Surrogate-model predictions

formula, space group, system, method, remark, result
Nb2V2GaC3, P63/mmc, -, ML-r²SCAN, -, modulus of rigidity (G) 148 GPa
CdGa4Sb4Se, R3m, -, "ML-r2SCAN+rVV10, without spin-orbit coupling, averaged at 300 K, over all directions", -, mean hole effective mass m_h* 0.307 m0
Mn3Cu4Si2, P-62m, "Cu and Si on each other's sites, charge: 0", ML-r²SCAN, -, formation energy of a pair of neighbouring anti-site defects 0.50 eV
melt-quenched amorphous 63B2O3-37Y2O3 (mol%), -, -, ML-r2SCAN with HSE06's shift, a learned potential made the glass; this method failed a lab check, predicted Tauc gap 6.57 eV
K2ZrAs2(010), Ibam, -, ML-r²SCAN, -, surface energy γ 0.21 J/m^2
ZrCuPS(121), Pnma, -, "ML-BEEF-vdW, on RPBE's structures", -, H adsorption energy (BEEF-vdW) 0.11 eV
Nb2As, P-31m, (20-21) surface, ML-r²SCAN, -, surface energy γ 1.91 J/m^2
amorphous SiO2/HfO2 with an oxide layer of 75% Ta and 25% Rb, -, -, ML-r²SCAN, a learned potential made the glass; this method failed a lab check; the HfO2 is largely crystalline, V_th shift -0.809 V
Pb2SiS6, Ibam, "Pb vacancy, in the growth that favours it most", ML-r2SCAN+rVV10 with HSE06 band edges, further charges may be stable, midgap formation energy 0.70 eV
PrIr2Fe4(110), P42/mnm, -, ML-r²SCAN, -, work function 3.64 eV
single-layer HfSe2/Bi (01-12) interface, -, -, ML-r2SCAN+rVV10 with HSE06 band edges, this method failed a lab check, n-SBH 0.22 eV
melt-quenched amorphous 47.1Ga2O3–35.3ZnO–8.8WO3–8.8SiO2 (mol%), -, -, ML-r2SCAN with HSE06's shift, a learned potential made the glass; this method failed a lab check, predicted Tauc gap 3.68 eV
NH4SmI4, P2/c, at 300 kelvin, ML-r²SCAN, -, lattice thermal conductivity without isotope scattering 0.65 W/m·K
Ba2Pb3O8, C2/m, substitutional bismuth impurity at the lead site (BiPb), ML-HSE06, further charges may be stable, acceptor ionization energy (0/1-) 1.93 eV
melt-quenched amorphous 32.7B2O3–35.4SnO2–28.6SiO2–3.4Ta2O5 (mol%), -, -, ML-r2SCAN with HSE06's shift, a learned potential made the glass; this method failed a lab check, predicted Tauc gap 4.58 eV
RhSeBr, R3m, -, ML-r2SCAN+D4, -, bulk modulus K 34.9 GPa
Cs5Br4Cl, Immm, -, ML-r2SCAN+rVV10, -, valence-band hole effective mass 3.3 m0
Pb2OSe, C2/c, -, ML-r²SCAN, without LO-TO splitting, highest phonon wavenumber at q = 0 (without LO–TO splitting) 405 cm-1
NaLiPuThO4, P-3m1, -, ML-HSE06, -, predicted energy band gap 0.72 eV
"InGaAs (62.5% In)/In0.3125Al0.3125Ga0.375As, (110) orientation, at the in-plane lattice constant of GaSb", -, -, ML-HSE06 with spin–orbit coupling, this method failed a lab check, valence band offset of In0.625Ga0.375As with respect to In0.3125Al0.3125Ga0.375As 0.05 eV
cubic Co2MnSi (110) on top of cubic ZrC (100), -, -, ML-r2SCAN+rVV10, this method failed a lab check, work of interfacial separation 2.80 J/m^2
HfO2 (210) (Pca21) on top of GeO2 (10-10) (P3221), -, -, ML-r2SCAN+rVV10, this method failed a lab check, work of interfacial separation 2.80 J/m^2
melt-quenched amorphous Al0.85Si0.15O0.995N0.387, -, -, ML-r2SCAN+rVV10, a learned potential made the glass, formation energy per atom -2.61 eV per atom
Ag2MgSnTe4, I-4, "tin-on-magnesium antisite defect (SnMg), under the most favorable growth conditions for the defect", ML-r2SCAN with HSE06 band edges, further charges may be stable, midgap formation energy 0.81 eV